Machine-learning estimates, not calculations

When the YIr₂(110)/calcium tungstate (001) interface is calculated with ML-estimated r²SCAN+rVV10 (remark: this method failed a lab check: work of separation), the work of separation is 1.26 J/m2.

When the dicobalt silicide (001)/molybdenum(100) interface is calculated with ML-estimated r²SCAN+rVV10, the work of separation is 4.79 J/m2.

We ran ML-estimated r²SCAN+rVV10 on I-4 Ti3Ge(110) on Fm-3m Au(110) and found that its work of separation is 3.18 J/m2.

We ran ML-estimated r²SCAN+rVV10 on C2/m Ni3Sn4(20-1) on P-3m1 HfS2(0001) (remark: this method failed a lab check: work of separation) and found that its work of separation is 0.54 J/m2.

We ran ML-estimated r²SCAN+rVV10 on the dimolybdenum boride (211)/iron(110) interface and found that its work of separation is 5.19 J/m2.

We ran ML-estimated r²SCAN+rVV10 on the FeAl₆(111)/potassium iodide (100) interface (remark: this method failed a lab check: work of separation) and found that its work of separation is 0.33 J/m2.

When the titanium disilicide (111) [Fddd]/tin(101) interface is calculated with ML-estimated r²SCAN+rVV10, the work of separation is 1.37 J/m2.

When P-3m1 Nd2O3(0001) on F-43m GaN(111)A is calculated with ML-estimated r²SCAN+rVV10, the work of separation is 2.56 J/m2.

When Cmcm LaRh(111) on Pnma SnSe(100) is calculated with ML-estimated r²SCAN+rVV10 (remark: this method failed a lab check: work of separation), the work of separation is 1.37 J/m2.

We ran ML-estimated r²SCAN+rVV10 on Pn-3m SiC2N4(111) on P-3m1 CaO2H2(0001) and found that its work of separation is 0.92 J/m2.

We ran ML-estimated r²SCAN+rVV10 on the FeNi₃(100)/potassium tetrachloropalladate(II) (001) interface (remark: this method failed a lab check: work of separation) and found that its work of separation is 0.29 J/m2.

We ran ML-estimated r²SCAN+rVV10 on the Pm(0001)/ScRh₃(111) interface and found that its work of separation is 3.54 J/m2.